formula & symmetry & system & method & remark & result \\
\hline
Cu3YSe4 & Cmmm & - & ML-r2SCAN+rVV10 & - & elastic constant (C66) 19 GPa \\
Ru$_8$Ti$_2$Zr$_3$Hf$_3$ & No. 7 & - & ML-DFT-r2SCAN & - & states at the Fermi level 0.23 per eV per atom \\
NiInY$_3$Li$_6$S$_{10}$ & No. 6 & - & ML-r2SCAN and HSE06 & - & largest shear d 11 pC/N \\
HfB$_{12}$(111) [Fm$\bar{3}$m] contact to WS$_2$(0001) [P6$_3$/mmc] & - & - & ML-r2SCAN+rVV10 with HSE06 band edges & this method failed a lab check & hole barrier 0.7 eV \\
InGeSe$_3$ & No. 12 & - & ML-r2SCAN and r2SCAN+rVV10 & - & electronic polarisability 23 Å³ per formula unit \\
Sn3Pd3S2 & I222 & - & ML-DFT-r2SCAN & - & longitudinal sound speed 4.1 km/s \\
MnCoLu$_2$O$_6$ & No. 15 & T/K = 300 & ML-r2SCAN+U & - & four phonon percent of heat carrying phonons scattering 8 \\
Al$_3$Cr & No. 59 & - & ML-r2SCAN+rVV10 & - & net magnetic moment 0.00 μB per atom \\
ordered Ba$_{0.5}$Sr$_{0.5}$PS & Immm, #71 & 300 K & ML-DFT-r2SCAN & - & frequency below which heat is carried (50%) 49 cm-1 \\
orthorhombic potassium perchlorate & - & - & ML-DFT-r2SCAN & - & transverse sound speed 1.9 km/s \\
CaBa$_3$ & No. 221 & - & ML-DFT-r2SCAN & - & interband ε2 (2 eV) 7 \\
Cd$_4$CsP$_3$ & No. 123 & - & ML-r2SCAN+rVV10 & - & electron mass (in the ab plane) 0.17 m_e \\